## AlSb0.125As0.875/Al0.5Ga0.5As0.8125P0.1875 heterostructure (substrate: GaAs(001))
ML-HSE06 + SOC results
remark: this method failed a lab check
valence band step from the second layer to the first layer: 0.1 eV

## Ga0.4375In0.5625As/Hg0.3125Zn0.25Cd0.4375S heterostructure (substrate: InP(001))
ML-HSE06 + SOC results
remark: this method failed a lab check
valence band step from the second layer to the first layer: 1.0 eV

## Ga0.3125Al0.6875N/Ga0.875Al0.125As heterostructure (substrate: AlN(0001))
ML-HSE06 + SOC results
remark: this method failed a lab check
valence band step from the second layer to the first layer: -1.5 eV

## gallium arsenide/Al0.4375In0.5625P heterostructure (substrate: GaSb(001))
ML-HSE06 + SOC results
remark: this method failed a lab check
valence band step from the second layer to the first layer: 0.6 eV

## Ga0.4375In0.5625As/In0.5Al0.5As0.875Sb0.125 heterostructure (substrate: In0.75Al0.25P(001))
ML-HSE06 + SOC results
remark: this method failed a lab check
valence band step from the second layer to the first layer: 0.1 eV

## Cd0.8125Zn0.1875Se/aluminum arsenide heterostructure (substrate: GaAs(001))
ML-HSE06 + SOC results
remark: this method failed a lab check
valence band step from the second layer to the first layer: -0.2 eV

## In0.125Ga0.875As0.25Sb0.75/Ga0.9375Al0.0625As heterostructure (substrate: InAs(001))
ML-HSE06 + SOC results
remark: this method failed a lab check
valence band step from the second layer to the first layer: 0.2 eV

## Al0.0625Ga0.9375As0.5625Sb0.4375/Ga0.3125In0.6875As heterostructure (substrate: In0.625Al0.375As(001))
ML-HSE06 + SOC results
remark: this method failed a lab check
valence band step from the second layer to the first layer: 0.3 eV

## Ga0.1875In0.8125As/indium arsenide heterostructure (substrate: InP(001))
ML-HSE06 + SOC results
remark: this method failed a lab check
valence band step from the second layer to the first layer: -0.1 eV

## In0.125Al0.8125Ga0.0625As0.0625P0.9375/In0.125Al0.8125Ga0.0625As0.5Sb0.5 heterostructure (substrate: In0.5Al0.5As(001))
ML-HSE06 + SOC results
remark: this method failed a lab check
valence band step from the second layer to the first layer: -0.6 eV

## GaP0.1875As0.8125/In0.125Al0.625Ga0.25As heterostructure (substrate: GaAs(001))
ML-HSE06 + SOC results
remark: this method failed a lab check
valence band step from the second layer to the first layer: 0.2 eV

## indium phosphide/GaSb0.8125P0.1875 heterostructure (substrate: GaAs(001))
ML-HSE06 + SOC results
remark: this method failed a lab check
valence band step from the second layer to the first layer: -1.2 eV